Surrogate-model predictions

- cubic LuMg(100) deposited on cubic ZnTe(110): estimated r2SCAN+rVV10 (remark: this method failed a lab check: work of separation) work of separation 2.1 J/m²
- tetragonal CaMoO₄(001) deposited on tetragonal Ba₄Sb₂O(001): estimated r2SCAN+rVV10 work of separation 0.7 J/m²
- tetragonal MoO₂(101) deposited on corundum-type Cr₂O₃(011̄2): estimated r2SCAN+rVV10 (remark: this method failed a lab check: work of separation) work of separation 3.4 J/m²
- tetragonal Hf₅Te₄(100) deposited on hexagonal Re(101̄1): estimated r2SCAN+rVV10 work of separation 2.5 J/m²
- delafossite PtCoO₂(011̄2) deposited on rhombohedral CaSnF₆(011̄2): estimated r2SCAN+rVV10 (remark: this method failed a lab check: work of separation) work of separation 0.7 J/m²
- P-3m1 Co2AlSi2(01-11) on C2/m CuAl(001): estimated r2SCAN+rVV10 work of separation 3.4 J/m²
- cubic RuTe₂(110) deposited on cubic ErAuSn(110): estimated r2SCAN+rVV10 work of separation 2.1 J/m²
- hexagonal Hf(0001) deposited on rhombohedral NaBiO₃(0001): estimated r2SCAN+rVV10 (remark: this method failed a lab check: work of separation) work of separation 8.6 J/m²
- cubic CuI(100) deposited on rhombohedral LiRhO₂(101̄4): estimated r2SCAN+rVV10 work of separation 0.8 J/m²
- Fm-3m Pt(110) on Pnma YScO3(100): estimated r2SCAN+rVV10 (remark: this method failed a lab check: work of separation) work of separation 1.9 J/m²
- C2/m TaAs2(20-1) on P42/mnm IrO2(110): estimated r2SCAN+rVV10 work of separation 2 J/m²
- cubic ScSb(100) deposited on MgCu2-type HfMo₂(110): estimated r2SCAN+rVV10 work of separation 2.5 J/m²
- P6/mmm LaZn5(10-10) on Cmcm BaPd(010): estimated r2SCAN+rVV10 work of separation 1.5 J/m²
- orthorhombic Ru₂Si(100) deposited on cubic LuMg(110): estimated r2SCAN+rVV10 work of separation 4.3 J/m²
- cubic ScPd₃(100) deposited on tetragonal Sr₂ZnN₂(001): estimated r2SCAN+rVV10 (remark: this method failed a lab check: work of separation) work of separation 2.2 J/m²
- NaCl-type TbAs(100) deposited on rhombohedral NiS(022̄1): estimated r2SCAN+rVV10 work of separation 1.3 J/m²